Machine-learning estimates, not calculations

According to surrogate r2SCAN+rVV10, P4/mbm Ta3B2(110) on R-3m Bi(0001) has a separation work of 2.14 J m-2.
At the surrogate r2SCAN+rVV10 level, cubic AuZn(111)/fcc silver(111) shows a separation work of 2.07 J m-2.
At the surrogate r2SCAN+rVV10 level, nickel monoaluminide (110) bonded to germanium dioxide (100) (rutile type) (remark: this method failed a lab check: a work of adhesion's change between two substrates) shows an ideal work of separation (W_sep) of 1.02 J m-2.
At the surrogate r2SCAN+rVV10 level, orthorhombic CaAg(010)/trigonal CaZn2As2(0001) (remark: this method failed a lab check: work of separation) shows a separation work of 1.23 J m-2.
According to surrogate r2SCAN+rVV10, orthorhombic Ta5B6(010)/hexagonal LaGa2(10-11) has a separation work of 2.9 J m-2.
According to surrogate r2SCAN+rVV10, hexagonal aluminum nitride (10-10)/rhombohedral RbYS2(10-11) has a separation work of 0.66 J m-2.
At the surrogate r2SCAN+rVV10 level, C15 NdPt2(110)/cubic niobium-tin(110) shows a separation work of 4.84 J m-2.
At the surrogate r2SCAN+rVV10 level, cubic Ni3Ge(111)/brownmillerite barium indate (100) (remark: this method failed a lab check: work of separation) shows a separation work of 1.86 J m-2.
At the surrogate r2SCAN+rVV10 level, I4/mmm In(101) on I-42d ZnSnAs2(101) (remark: this method failed a lab check: work of separation) shows a separation work of 0.86 J m-2.
According to surrogate r2SCAN+rVV10, cerium(001) bonded to hafnium oxide (100) (polar orthorhombic hafnia type) (remark: this method failed a lab check: a work of adhesion's change between two substrates) has an ideal work of separation (W_sep) of 1.92 J m-2.
According to surrogate r2SCAN+rVV10, Ca(111) on C-ended Ti3AlC(111) (antiperovskite structure) (remark: this method has passed no lab check, and failed one on pairs that react) has an ideal work of separation (W_sep) of 2.59 J m-2.
According to surrogate r2SCAN+rVV10, orthorhombic CaTi2O4(010)/bcc tantalum(110) has a separation work of 3.02 J m-2.